Surrogate-model predictions

ML-estimated HSE06 predicts that a single Ge atom replacing Ga and one Cu atom in an interstitial position on neighbouring sites in β-Ga2O3 (space group C2/m) has a binding energy with pair and constituents neutral of 0.77 eV.
surrogate HSE06 predicts that Ca on Zn's site next to interstitial O in sphalerite ZnSe has a charge-neutral pair binding energy of 0.31 eV.
surrogate HSE06 gives the Sb-on-La substitution and Li substituting for La side by side in hexagonal La2O3 a neutral complex dissociation energy of 4.17 eV.
ML-predicted HSE06 predicts that Al on C's site next to interstitial Cu in 4H-SiC (space group P63mc) has a E_B (neutral) of 2.5 eV.
ML-estimated HSE06 gives a complex of Ge replacing a Zn atom and an extra, interstitial F atom in crystalline InGaZnO4, with Ga and Zn ordered in rows a binding energy (positive if they attract) (Fermi level at mid-gap) of 0.78 eV.
ML-estimated HSE06 gives substitutional Te on the Si site with an extra Na atom between lattice sites as its nearest neighbour in diamond cubic Si (space group Fd-3m) a binding energy (Fermi level at the conduction band's bottom) of 0.41 eV.
ML-HSE06 gives iodine at an oxygen site paired with a nitrogen atom occupying an oxygen site in rutile SnO2 a binding energy of the pair in charge state +1 of 0.26 eV.
ML-HSE06 predicts that the P_Si-Li_i complex in zinc-blende SiGe (an ordered alloy) has a fixed-charge binding energy for P_Si(+1) + Li_i(+1) → P_Si–Li_i(+2) of -0.4 eV.